Predictions of a model fitted to DFT for real and hypothetical materials.

Mn3CoAlGe (space group P4mm) was studied in ML-r²SCAN, quasi-harmonic to first order, where its mean linear thermal expansion at 300 K by r2SCAN equals 15.7 10⁻⁶/K.
BeN4 (space group No. 14) was studied in ML-r²SCAN+rVV10, where its shear modulus equals 15.6 GPa.
Se_Co in CuCo4FeSe8 (space group No. 216) (growth conditions giving the lowest defect formation energy) was studied in ML-r²SCAN+rVV10 with HSE06 band edges (remark: further charges may be stable), where its formation energy with Fermi level in mid gap equals 1.85 eV.
Within ML-r²SCAN, Ce3CuGeS7 (space group No. 173) is found to have an electronic permittivity by r2SCAN of 6.96.